A fitted model's guesses (not simulated directly)

According to ML-r2SCAN, MgB2Se4 (space group No. 82) has a Tr(κL)/3 of the isotopically pure material at 300 K (BTE, r2SCAN functional) of 8 W m⁻¹ K⁻¹. At the ML-r2SCAN level, LaAcH6 (space group R-3m) shows a Tr(κL)/3 of the isotopically pure material at 300 K (BTE, r2SCAN functional) of 8 W m⁻¹ K⁻¹. According to ML-r2SCAN, Rb3BP2 (space group No. 15) has a Tr(κL)/3 of the isotopically pure material at 300 K (BTE, r2SCAN functional) of 0.7 W m⁻¹ K⁻¹. At the ML-r2SCAN level, BaCo2Ga2N4 (space group No. 8) shows a Tr(κL)/3 of the isotopically pure material at 300 K (BTE, r2SCAN functional) of 8 W m⁻¹ K⁻¹. According to ML-r2SCAN+rVV10, ScAgSe2 (space group No. 14) (at 300 K) has an isotopically pure lattice thermal conductivity of 0.9 W m⁻¹ K⁻¹. At the ML-r2SCAN level, K3Rb3LiAgSe4 (space group No. 81) (at 300 K) shows an isotopically pure lattice thermal conductivity of 0.6 W m⁻¹ K⁻¹. At the ML-r2SCAN level, Bi2(TeO3)3 (space group No. 62) (at 300 K) shows an isotopically pure lattice thermal conductivity of 0.9 W m⁻¹ K⁻¹. According to ML-r2SCAN, Y2MoO5 (space group No. 12) (at 300 K) has an isotopically pure lattice thermal conductivity of 7 W m⁻¹ K⁻¹. At the ML-r2SCAN+U level, MgIn2VO6 (space group No. 1) (at 300 K) shows an isotopically pure lattice thermal conductivity of 7 W m⁻¹ K⁻¹. At the ML-r2SCAN level, NaCr2RhO8 (space group C2/m) (at 300 K) shows an isotopically pure lattice thermal conductivity of 3 W m⁻¹ K⁻¹. At the ML-r2SCAN+rVV10 level, KBe4P3 (space group R-3m) (at 300 K) shows an isotopically pure lattice thermal conductivity of 12 W m⁻¹ K⁻¹. At the ML-r2SCAN+rVV10 level, BeF2 (space group No. 36) (temperature: 300) shows a Tr(κL)/3 of the isotopically pure material at 300 K (BTE, r2SCAN functional) of 7 W m⁻¹ K⁻¹.